{"compound": "Sr16Ni12O39", "space_group": "P1, no. 1", "method": "ML-r2SCAN+U", "electron effective mass [m_e]": 16.9}
{"compound": "Ba3Mg2V6Cd4O24", "space_group": "P63/mmc", "method": "ML-r²SCAN", "electron effective mass [m_e]": 8.2}
{"compound": "Cs6Ba11S6I16", "space_group": "P-1, no. 2", "method": "ML-r²SCAN", "electron effective mass [m_e]": 0.84}
{"compound": "RbAg4Br5", "space_group": "I4/m, no. 87", "method": "ML-r2SCAN+rVV10", "electron effective mass [m_e]": 0.28}
{"compound": "Mg3CaRe2N6", "space_group": "P-3m1, no. 164", "method": "ML-r²SCAN", "electron effective mass [m_e]": 1.13}
{"compound": "CdSn2O2BrCl", "space_group": "P2_1/c, no. 14", "method": "ML-r2SCAN+rVV10", "electron effective mass [m_e]": 0.72}
{"compound": "AsPH20AuC11Cl", "space_group": "C2/c, no. 15", "method": "ML-r2SCAN+rVV10", "electron effective mass [m_e]": 2.03}
{"compound": "CdZn2F6", "space_group": "P4_2/mnm, no. 136", "method": "ML-r²SCAN", "electron effective mass [m_e]": 0.44}
{"compound": "BaLaAsO", "space_group": "Pmc21", "method": "ML-r2SCAN+rVV10", "electron effective mass [m_e]": 0.42}
{"compound": "B4H6N10", "space_group": "P21/c", "method": "ML-r2SCAN+rVV10", "electron effective mass [m_e]": 1.98}
{"compound": "cadmium hydroxide", "space_group": "P2_12_12_1, no. 19", "method": "ML-r²SCAN", "electron effective mass [m_e]": 0.34}
{"compound": "Mn3B7O13I", "space_group": "F-43c", "method": "ML-r2SCAN+U", "electron effective mass [m_e]": 6.0}